Values estimated by a neural network for possibly hypothetical materials (not first-principles results):

At the ML-r²SCAN level, the Ti host with Ga solute at T = 500 K shows a grain-boundary segregation free energy ΔG_seg of -0.2 eV.
At the ML-r²SCAN+rVV10 with HSE06 band edges level, rhombohedral AlF3(10-14) with a tetragonal Ca4As2O(001) overlayer shows a ΔE_v (Ca4As2O relative to AlF3) of 7.0 eV.
According to ML-r²SCAN, ZnO(0001) contacted by Co has an interfacial energy of 2.5 J/m^2.
At the ML-r²SCAN+rVV10 level, the (011) surface of La2GeS4 in Pnma (from the bulk band edges) shows a valence band maximum below the vacuum level of 5.1 eV.
At the ML model of the study of adsorption in HSE06 (starting from r²SCAN's structures) level, the (011) facet of orthorhombic Ti-Ga compound Ti5Ga6 in Immm shows an O adsorption energy (HSE06) of -1.9 eV.
At the ML-r²SCAN+rVV10 level, tetragonal WB(001) on top of trigonal SiO2(01-11) (remark: this method failed a lab check) shows a work of interfacial separation of 1.5 J/m^2.
At the ML-r²SCAN+rVV10 level, trigonal TiS2(0001) on top of cubic Cu(111), fit 3 (remark: this method failed a lab check) shows a work of interfacial separation of 1.4 J/m^2.
According to ML-HSE06, a Sr dopant on a Ba site (Sr_Ba) in orthorhombic barium scandium indium sulfide Ba2ScInS5 in P2_12_12_1 (remark: further charges may be stable) has a charge-state transition level (0/+1) referenced to the VBM of 0.1 eV.
According to ML-r²SCAN, the (2-1-11) surface of Ti35N36 in P-31m has an electron work function of 3.0 eV.
At the ML-r²SCAN+rVV10 level, the CuAu(101)/NiGe(111) interface (remark: this method failed a lab check) shows a work of separation (WoS) of 2.3 J/m^2.
At the ML-r²SCAN level, the (101) facet of monoclinic Hf-Ta-Nb-Fe compound HfTa2Nb2Fe3 in P2_1/m shows a surface formation energy of 2.6 J/m^2.
At the ML-r²SCAN+rVV10 level, non-crystalline InHfZnGaOx (In:Hf:Zn:Ga = 58:21:17:4) (remark: a learned potential made the glass) shows a mass per unit volume of 7.3 g/cm^3.
According to ML-r²SCAN, AgGa on amorphous Al2O3 (remark: a learned potential made the glass; this method failed a lab check) has an effective work function of the metal on the dielectric of 3.9 eV.
According to ML-r²SCAN, rhombohedral Hf-Sc-Au compound Hf3Sc7Au3 in R3m has a bulk resistivity at room temperature of 157 micro-ohm cm.
According to ML-GW (G0W0 from HSE06), LaPt4Ge6 in C2/c has an estimated band gap of 0.1 eV.
According to ML-r²SCAN+U+rVV10, orthorhombic rubidium titanium bromide Rb3Ti2Br9 in Cmc2_1 has a m_h* of 9 m_e.
At the ML-r²SCAN+rVV10 level, hexagonal InOCl in P-6 (T/K = 300) shows a lattice thermal conductivity without isotope scattering of 6 W/(m·K).
At the ML-HSE06 level, a Sr monovacancy (V_Sr) in monoclinic strontium titanium oxide Sr2TiO4 in P2_1/c (remark: further charges may be stable) shows a charge-state transition level (0/+1) referenced to the VBM of 0.9 eV.
According to ML-r²SCAN+rVV10, Fm-3m LiI(100) on P-62m CaP(10-10) (remark: this method failed a lab check) has a work of interfacial separation of 0.8 J/m^2.
At the ML-HSE06 + SOC level, In0.8125Al0.1875Sb/In0.625Al0.375Sb on In0.125Al0.875Sb(001) (remark: this method failed a lab check) shows a ΔE_v (In0.8125Al0.1875Sb relative to In0.625Al0.375Sb) of 0.1 eV.
According to ML-r²SCAN, triclinic InVO4·H2O in P-1 has a static k value of 9.
According to ML-r²SCAN+rVV10, a neutral Li monovacancy (V_Li) in orthorhombic LiAgPbSeSO in Cmm2 (μ_Li at the Li-rich limit) has an E_form of 3.5 eV.
At the ML-r²SCAN+rVV10 level, orthorhombic BrF3 in Pnma shows an average electron effective mass of 2.5 m_e.
According to an ML model of the study of a defect (r²SCAN+rVV10, against HSE06's band edges), N on O's site in Zn3BeO4 in P-43m (remark: further charges may be stable) has an energy of formation of the defect with the Fermi energy at the gap centre, in the growth limit that favours it of 2.6 eV.
At the ML-r²SCAN level, amorphous HfSiO4 with a Pt3Pd metal gate (remark: a learned potential made the glass) shows an unrelaxed W_ad of 0.8 J/m^2.
According to ML-HSE06 + SOC, the In0.375Ga0.625As0.8125Sb0.1875/AlxGa1−xAs (x = 0.8125) interface grown on GaAs(001) (remark: this method failed a lab check) has a ΔE_c (Al0.8125Ga0.1875As relative to In0.375Ga0.625As0.8125Sb0.1875) of 0.5 eV.
At the ML-r²SCAN+rVV10 level, monoclinic Na8As2Se in C2/m (T/K = 300) shows a lattice thermal conductivity without isotope scattering of 0.9 W/(m·K).
At the ML-r²SCAN with HSE06 band edges level, an interstitial H atom (H_i) in triclinic Ag2BiGeO5 in P-1 (growth conditions giving the lowest defect formation energy) (remark: further charges may be stable) shows a defect formation energy E^f for a mid-gap Fermi level of 0.3 eV.
At the ML-r²SCAN level, tetragonal Zr6Ti9V4Mo15N21 in P4/mmm shows a formation energy of -1.3 eV/atom.
According to ML-r²SCAN, trigonal Rh2SiCo3 in P-3m1 has a formation energy of -0.3 eV/atom.
At the ML-r²SCAN level, orthorhombic gallium tin oxide GaSnO2 in Pna2_1 shows a mean linear CTE at room temperature of 10 ppm/K.
According to ML-r²SCAN+U+rVV10, the (10-1) facet of monoclinic magnesium indium titanium chloride MgInTiCl6 in Cc (from the bulk band edges) has a valence band maximum below the vacuum level of 6.2 eV.